Surrogate-model predictions for possibly hypothetical materials (not calculations).

## VNbIr in Imma
ML-DFT (r2SCAN) results
imaginary part of the dielectric constant due to interband transitions at 1.25 eV: 44.4

## RhAuSi<sub>3</sub> in I4mm
ML-DFT (r2SCAN) results
imaginary part of the dielectric constant due to interband transitions at 1.25 eV: 25.6

## Bi4SbSSe2 in Imma
ML-r2SCAN+rVV10 results
imaginary part of the dielectric constant due to interband transitions at 1.25 eV: 21.4

## ScSn<sub>2</sub>Co<sub>2</sub> in P2/m
ML-DFT (r2SCAN) results
imaginary part of the dielectric constant due to interband transitions at 1.25 eV: 23.8

## TiRhGe<sub>2</sub> in Pbam
ML-DFT (r2SCAN) results
imaginary part of the dielectric constant due to interband transitions at 1.25 eV: 27.0

## Sc<sub>6</sub>Hf<sub>4</sub>C<sub>8</sub>Te in P2/m
ML-DFT (r2SCAN) results
imaginary part of the dielectric constant due to interband transitions at 1.25 eV: 14.9

## Ca11Mg9ZrPd4 in Cm
ML-DFT (r2SCAN) results
imaginary part of the dielectric constant due to interband transitions at 1.25 eV: 21.9

## EuZr<sub>6</sub>WO<sub>16</sub> in I-42m
ML-DFT (r2SCAN) results
imaginary part of the dielectric constant due to interband transitions at 1.25 eV: 0.63

## La5Zn9FePd2 in F222
ML-DFT (r2SCAN) results
imaginary part of the dielectric constant due to interband transitions at 1.25 eV: 37.0

## In<sub>2</sub>Pd<sub>6</sub>B in R-3m
ML-DFT (r2SCAN) results
imaginary part of the dielectric constant due to interband transitions at 1.25 eV: 32.5

## Pr<sub>2</sub>YV<sub>2</sub>Fe<sub>11</sub>Ge<sub>7</sub> in P312
ML-DFT (r2SCAN) results
imaginary part of the dielectric constant due to interband transitions at 1.25 eV: 29.7

## SrRh2B2 in Fddd
ML-DFT (r2SCAN) results
imaginary part of the dielectric constant due to interband transitions at 1.25 eV: 18.7